Machine-learning estimates, not calculations

formula  method  remark  ideal work of separation [J m⁻²]
Pm-3m Ti3AlN(110) on P6222 NbGe2(10-10)  estimated r2SCAN+rVV10  -  4.79
Pm-3m LaZn(100) on Pm-3m MgAu(110)  estimated r2SCAN+rVV10  -  2.03
Ce (111)/B-terminated aluminium diboride-structured TaB2 (0001) interface  estimated r2SCAN+rVV10  this method has passed no lab check, and failed one on pairs that react  4.81
P63/mmc V2AlC(0001) on Pnma Ir2Si(010)  estimated r2SCAN+rVV10  -  5.79
Hf (10-10)/TaSi2 (10-10) interface  estimated r2SCAN+rVV10  -  4.18
Cmce LaOS(201) on Pnma LaYO3(100)  estimated r2SCAN+rVV10  -  1.23
Y6WO12 (11-20)/CrN (100) interface  estimated r2SCAN+rVV10  -  1.24
Hf (10-11)/PtGe (101) interface  estimated r2SCAN+rVV10  -  4.05
SrSn (111)/La2Zr2O7 (110) interface  estimated r2SCAN+rVV10  this method failed a lab check: work of separation  0.81
LaMg (110)/MnIr (110) interface  estimated r2SCAN+rVV10  -  3.16
TiTc (100)/HfSe3 (001) interface  estimated r2SCAN+rVV10  this method failed a lab check: work of separation  2.17
LaRu2 (110)/Ti3B4 (001) interface  estimated r2SCAN+rVV10  -  3.97
Im-3m Li(110) on C2/c LaNbO4(110)  estimated r2SCAN+rVV10  this method failed a lab check: work of separation  1.17
P4/mmm TiAl(101) on Fd-3m YNi2(111)  estimated r2SCAN+rVV10  -  3.16
CaTi2O4 (001)/NiSi2 (110) interface  estimated r2SCAN+rVV10  -  1.68
Pnnm CuSe2(101) on P63/mmc Ti2GaN(10-11)  estimated r2SCAN+rVV10  -  2.83
Pm-3m NbRh3(100) on P63/m Nb3Te4(10-10)  estimated r2SCAN+rVV10  -  2.4
Ba2TiSi2O8 (100)/AgGaS2 (110) interface  estimated r2SCAN+rVV10  -  0.68
Fm-3m Cu(110) on I4/mcm KN3(100)  estimated r2SCAN+rVV10  this method failed a lab check: work of separation  0.71
C2/m Sr2Ru3O10(100) on Fd-3m Si(111)  estimated r2SCAN+rVV10  this method failed a lab check: work of separation  2.92
I41/a SrMoO4(001) on F-43m ZnSe(100)  estimated r2SCAN+rVV10  -  0.76
ZrTe2 (0001)/RbHoS2 (0001) interface  estimated r2SCAN+rVV10  this method failed a lab check: work of separation  0.29
LaNi2 (100)/LiPb (10-11) interface  estimated r2SCAN+rVV10  -  1.88
Ge2As2Te5 (0001)/AgYTe2 (101) interface  estimated r2SCAN+rVV10  -  0.32
ZrSiS (001)/rhombohedral GeTe (11-20) interface  estimated r2SCAN+rVV10  this method failed a lab check: work of separation  0.39
I4/mmm ZrAl3(001) on Fm-3m NiSi2(111)  estimated r2SCAN+rVV10  -  2.45
Fm-3m Rb2PbCl6(111) on P63/mmc YSF(0001)  estimated r2SCAN+rVV10  -  0.36
La (001)/ZrO2 (001) (baddeleyite type) interface  estimated r2SCAN+rVV10  this method failed a lab check: a work of adhesion's change between two substrates  1.94
LaOF (101)/GaGeTe (0001) interface  estimated r2SCAN+rVV10  -  0.38
Pm-3m Ba3SnO(100) on P63/mmc Ti3AlC2(0001)  estimated r2SCAN+rVV10  -  2.06
Li (111)/DyH2 (111) interface  estimated r2SCAN+rVV10  -  1
La(111) on BaO(110) (rock salt structure)  estimated r2SCAN+rVV10  this method failed a lab check: a work of adhesion's change between two substrates  1.51